# Approximate values from a learned model for real and hypothetical materials (not calculations)

We ran an ML model of a dielectric-dependent hybrid+SOC on PbHfO3/CaHfO3 on SrTiO3(001) (remark: this method failed a lab check) and found that its electron barrier from the first layer into the second is 2.51 eV.

We ran ML-r2SCAN on a La3V/amorphous Al2O3 gate stack, with 4.5 O/nm² at the interface (remark: a learned potential made the glass; this method failed a lab check) and found that its effective work function is 3.15 eV.